Estimates, from a fitted model

ML-estimated electron effective mass [m₀]:
Cs3Li2Bi2Br11: 0.70
Sr5CaS6: 0.47
lithium tetrabromoaluminate: 0.43
rubidium magnesium arsenide RbMgAs: 0.18
ordered Al$_{0.5}$In$_{0.5}$As: 0.08
Sb$_{0.8}$Bi$_{1.2}$Te$_3$: 0.10
GeMgS$_5$Sr$_2$: 0.69
yttrium thulium sulfide YTm$_3$S$_6$ (P2$_1$/m): 0.76
rubidium gallium chloride Rb$_3$Ga$_2$Cl$_9$: 0.57
thallium bismuth sulfide Tl$_3$BiS$_3$ (R3m): 0.38
rubidium silver bromide RbAgBr$_2$ (Cmcm): 0.36
potassium mercury phosphide KHgP: 0.079
KAsSe3: 0.56
Pr2Ge4Pd3S14: 0.79
As$_4$CsLi$_7$O$_{14}$: 0.57
B$_9$Mo$_3$Te$_{22}$: 0.9